# Surrogate-model predictions for real and hypothetical materials

ML-r²SCAN+rVV10 run on MgSe₂ (110) on BaZnF₄ (010) (remark: this method failed a lab check) finished: ideal work of separation = 0.66 J/m²
ML-r²SCAN+rVV10 run on PdTe₂/1L PtSe₂ finished: unrelaxed work of separation W_sep = 0.31 J/m²
ML-DFT (r2SCAN) run on a-Al₂O₃ with a Rh₃Mg metal gate (remark: a learned potential made the glass; this method failed a lab check) finished: effective work function = 4.03 eV
ML-DFT (r2SCAN) run on MgPt₄Cu intermetallic (Cmmm), (131) facet finished: adsorption energy of CH₃ calculated with the r²SCAN functional = 0.45 eV
ML-r²SCAN+rVV10 run on rubidium sodium americium chloride Rb₂NaAmCl₆ (Fm-3m) finished: conduction-band effective mass = 8.2 mₑ
ML-DFT (r2SCAN) run on FeZr₂Si₂C₂(20-1) surface (C2/m) finished: hydrogen adsorption energy calculated with the r²SCAN functional = -0.51 eV
ML-r²SCAN with HSE06 band edges run on YSe–SiGe (110) interface (remark: this method failed a lab check) finished: n-type SBH = 0.93 eV
ML-r²SCAN with hybrid band edges run on a-Si₀.₇Zr₀.₃O₁.₇₁N₀.₁₉/4H-SiC (remark: a learned potential made the glass; this method failed a lab check) finished: ΔE_c (Si₀.₇Zr₀.₃O₁.₇₁N₀.₁₉ relative to 4H-SiC) = 1.80 eV